HfLaO6Sb in P-1, (01-1) face, from the bulk band edges
functional: ML-HSE06 hybrid DFT
E_vac − E_VBM: 7.95 eV

F6Li2Mn in P42/mnm, (110) face, from the bulk band edges
functional: ML-HSE06 hybrid DFT
E_vac − E_VBM: 11.18 eV

ordered Mg0.5Zn0.5S in R3m, (11-20) face, from the bulk band edges
functional: ML-HSE06 hybrid DFT
E_vac − E_VBM: 6.83 eV

Ca5Nb4O15 in P-3c1, (10-10) surface, from the bulk band edges
functional: ML-HSE06 hybrid DFT
E_vac − E_VBM: 7.05 eV

GaGeMgN3 in Cc, (110) face, from the bulk band edges
functional: ML-r2SCAN meta-GGA
E_vac − E_VBM: 5.69 eV

ordered Na0.5Li1.5O in Ibam, (011) face, from the bulk band edges
functional: ML-r2SCAN meta-GGA
E_vac − E_VBM: 3.63 eV

Na3SbSe4 in I-43m, (110) face, from the bulk band edges
functional: ML-r2SCAN meta-GGA
E_vac − E_VBM: 4.59 eV

BeTe5Zn4 in I-4m2, (100) face, from the bulk band edges
functional: ML-HSE06 hybrid DFT
E_vac − E_VBM: 5.54 eV